Surrogate-model predictions

* c-boron nitride, F_{i}–V_{B}: ML-estimated HSE06 hybrid DFT (remark: shallow levels aren't counted) (+1/0) CTL above the VBM 1.11 eV
* alpha-alumina (R-3c), N_{O}–Fe_{Al}: ML-estimated HSE06 hybrid DFT (remark: shallow levels aren't counted) (+4/+3) CTL above the VBM 0.32 eV
* hexagonal lanthanum oxide (P-3m1), Fe_{i}–V_{La}: ML-estimated HSE06 hybrid DFT (remark: shallow levels aren't counted) (+1/0) CTL above the VBM 1.53 eV
* disilicon dinitride oxide (Cmc2_1), N_{O}–La_{Si}: estimated HSE06 hybrid DFT (remark: shallow levels aren't counted) (+1/0) CTL above the VBM 1.28 eV